Machine-learning estimates for materials that may not exist:

crystal & symmetry & system & method & result \\
\hline
orthorhombic Rh$_8$Al$_2$Zr & Immm, orthorhombic & - & ML-r2SCAN meta-GGA & mean interband ε2 from 800 to 2500 nm 64 \\
PtF$_4$(010) [Fdd2] on a Cu$_2$HgSiTe$_4$(103) [I-42m] substrate & - & - & ML-r2SCAN+rVV10 & interface dipole 3.9 eV \\
Ba3Au4Sb4 & Immm & - & ML-r2SCAN+rVV10 & interband ε2 (2 eV) 16 \\
triclinic SrCsS$_3$ & P1, triclinic & - & ML-r2SCAN+rVV10 shifted to the HSE06 gap & refractive index at long wavelengths 2.0 \\
monoclinic MgIn$_2$GeN$_4$ & P2$_1$, monoclinic & - & ML-r2SCAN meta-GGA & largest thickness coupling k2 3.5 % \\
tetragonal BaIn$_2$PtO$_5$ & P4/mbm, tetragonal & T = 300 K & ML-r2SCAN meta-GGA & isochoric heat capacity 2.5 MJ/(m³ K) \\
Li2RbAsS4 & P-42m & - & ML-r2SCAN meta-GGA & estimated band gap with spin-orbit coupling 2.1 eV \\
orthorhombic Ba$_3$BPSe$_7$ & Pnma, orthorhombic & T = 300 K & ML-r2SCAN+rVV10 & heat capacity weighted anharmonic linewidth percent of frequency 4.5 \\
cubic In$_8$Te$_3$O$_9$ & Pa-3, cubic & - & ML-HSE06 hybrid DFT & estimated least direct gap 1.6 eV \\
monoclinic CrSb$_2$S$_6$ & C2/m, monoclinic & - & ML-r2SCAN+rVV10 & vibrational free energy (100 K) 36 meV/atom \\
monoclinic Sc$_9$CuNi$_2$O$_{18}$ & P2$_1$, monoclinic & T = 300 K & ML-r2SCAN+U & heat capacity weighted anharmonic linewidth percent of frequency 2.2 \\
cubic SnW$_2$O$_8$ & P2$_1$3, cubic & - & ML-r2SCAN meta-GGA & ionic permittivity 5 \\